We used a machine-learned model to estimate what the named method would give for every value below; these are not calculations or measurements. Some random noise has been added.

Note on the Al_i defect at the interface of V$_{3}$B$_{2}$ on Si(001) (remark: an idealized interface): segregation energy (negative when the best interface site is more stable than a site inside the semiconductor) with estimated r²SCAN is -2.1 eV.
Estimated minimum segregation energy (interface minus semiconductor interior, at the most favourable site) for an interstitial Ag atom at the interface between YGa$_{6}$ (relaxed from COD 1523759) and SiGe(001) (remark: an idealized interface) (estimated r²SCAN): -1.9 eV.
The table lists the estimated HSE incremental binding energy (separate cluster and interstitial minus the combined complex, all neutral) for an extra Sc atom between lattice sites trapped by a monovacancy with four C substituted in its first shell in Si as 6.25 eV.
Entry for a layer of Co(0001) on a substrate of TiC(110) with 6.6e14 B atoms per square centimetre sandwiched between them (remark: this method has passed no lab check, and failed one on pairs that react): estimated r²SCAN+rVV10 work of separation after relaxation = 3.93 J/m2.
Modelling diamond-cubic germanium containing the F_i defect attached to a vacancy whose nearest neighbours include three Mg with estimated HSE, one finds that the interstitial trapping energy (energy before capture minus energy after, neutral charge states throughout) is 4.10 eV.
Question: For the nitrogen–lithium complex (N_{As}–Li_{i}) in CuAu-I ordered GaInAs2 (compositionally ordered alloy), what is the association energy (neutral defects, positive if bound) in estimated HSE? Answer: 0.7 eV.
As for a Na_Si-In_Si pair in Si, the binding energy (positive if they attract) (between neutral defects) with estimated HSE comes out at 1.6 eV.
The Eb (neutral defects, energy released on pairing) obtained with estimated HSE for the vacancy–Te complex (Va(P)–Te(P)) in zinc-blende GaP (F4̄3m, #216) is 1.24 eV.
In estimated r²SCAN+rVV10, the work of adhesion (energy per area to part the interface into relaxed surfaces, leaving the impurity where the energy is lower) associated with Al$_{3}$Sc(111) bonded to TiSi(001) with 2.1e14 atoms/cm² of C in between (remark: this method has passed no lab check, and failed one on pairs that react) is 2.6 J/m2.
Q: What is the estimated HSE binding energy (positive if they attract) (between neutral defects) for As<sub>Ge</sub>–Ta<sub>i</sub> in germanium? A: 0.6 eV.
